Surrogate-model predictions

1. Pnma SrRuO3(010) on P4/mmm FePt(100): estimated r²SCAN+rVV10 W<sub>sep</sub> 3.98 J m⁻²
2. P-3m1 Ag2F(01-11) on Pnma Ca2Ge(001): estimated r²SCAN+rVV10 (remark: this method failed a lab check: work of separation) W<sub>sep</sub> 2.53 J m⁻²
3. cubic YRh<sub>2</sub> (110) deposited on cubic Dy<sub>2</sub>O<sub>3</sub> (110): estimated r²SCAN+rVV10 (remark: this method failed a lab check: work of separation) W<sub>sep</sub> 2.06 J m⁻²
4. tetragonal AgGaS<sub>2</sub> (110) deposited on rhombohedral RbDyS<sub>2</sub> (10-11): estimated r²SCAN+rVV10 W<sub>sep</sub> 0.5 J m⁻²
5. tetragonal Hf<sub>3</sub>Ge<sub>2</sub> (110) deposited on cubic ScPd<sub>3</sub> (100): estimated r²SCAN+rVV10 W<sub>sep</sub> 3.95 J m⁻²
6. tetragonal Pt<sub>3</sub>Ge (112) deposited on cubic TbMg (100): estimated r²SCAN+rVV10 W<sub>sep</sub> 4.11 J m⁻²
7. Pt (001) on top of baddeleyite-structured HfO<sub>2</sub> (001): estimated r²SCAN+rVV10 (remark: this method failed a lab check: a work of adhesion's change between two substrates) W<sub>sep</sub> 1.51 J m⁻²
8. cubic HfN (100) deposited on rhombohedral AgInO<sub>2</sub> (11-20): estimated r²SCAN+rVV10 (remark: this method failed a lab check: work of separation) W<sub>sep</sub> 2.67 J m⁻²